Estimated by a model fitted to DFT

## w-AlN, I substituting for N next to a Zn atom occupying an Al site
estimated HSE06 results
complex binding energy for total charge +2: 0.96 eV

## ZB InP, Sn_In-F_i pair
ML-HSE06 results
binding energy (positive if they attract) (Fermi level at the conduction band's bottom): 0.42 eV

## monoclinic ZrO2 in P21/c, substitutional Nb on the Zr site next to the P_Zr substitutional defect
surrogate HSE06 results
pair binding energy at total charge +3: 0.03 eV

## 4H-SiC, B-on-C substitution next to substitutional F on the Si site
estimated HSE06 results
binding energy of the +1 complex: 2.93 eV